Cd₃Co₃O [Fd-3m] / ML-r2SCAN+rVV10 / bulk modulus 123 GPa
La₅Lu₃O₁₂ [Ia-3d] / ML-DFT (r2SCAN) / shear modulus 43.1 GPa
amorphous B64Sb24La12 oxynitride with 25% N / ML-DFT (r2SCAN) (remark: a learned potential made the glass) / ε(0) 11.1
Ba₂PbO₄(001) deposited on CaGa₂As₂(11-20) / ML-r2SCAN+rVV10 (remark: this method failed a lab check) / work of separation 1.13 J/m^2